Fm-3m Rh(100) on 6H SiC(0001)B | ML-r²SCAN+rVV10 with HSE06 band edges (remark: this method failed a lab check) | p-type SBH 1.48 eV
triclinic NbVSi6 (P-1) | ML-r²SCAN+U | universal anisotropic index 0.255
trigonal V2MoTe2Se4 (P3m1) | ML-r²SCAN+rVV10 | product of resistivity and mean free path 239 ×10⁻¹⁶ Ω m²
triclinic LaBi7Ti6O24 (P1) | ML-r2SCAN | elastic modulus c12 44 GPa
Rb2SeBr6 (Fm-3m) | ML-r²SCAN+rVV10 | predicted Eg^dir 2.03 eV
VNiSi (P21/m) | ML-r2SCAN | elastic modulus c11 315 GPa
orthorhombic TiLa2Nb2B6 (Cmmm) | ML-r2SCAN | universal anisotropic index 0.59
monoclinic Sc2MnAlBi (P2/m) | ML-r²SCAN+rVV10 | elastic modulus c11 117 GPa
tetragonal Cu4CdZnGe2S8 (P-42m) | ML-r2SCAN | electron density-of-states effective mass 0.148 mₑ
trigonal Cu2Bi3Sb3Pb2O12 (P3121) | ML-r2SCAN | energy of the next same-spin conduction band above the lowest conduction band 0.20 eV
Sc2Mn2O7 (Fd-3m) | ML-r²SCAN+U | T_Debye 801 K
monoclinic SrCa2ZrSe4 (P2/m) | ML-r²SCAN+rVV10 | width of the hyperbolic frequency range 0.225 eV
tetragonal Li2CdGeS4 (I-42m) | ML-r²SCAN shifted to the HSE06 gap | optical absorption edge at 1 μm⁻¹ (direct transitions only) 3.59 eV
C26H16Ti8O4 (P-1) | ML-r²SCAN+rVV10 shifted to the HSE06 gap | 589 nm absorption coefficient due to k-conserving transitions 0.1 per μm
triclinic Ru2Pd3Sb5 (P-1) | ML-r2SCAN | daylight transmittance of a 10 nm film 22.4 %
orthorhombic Zr3W2B4 (Immm) | ML-r2SCAN | average volume per atom 13.0 Å^3/atom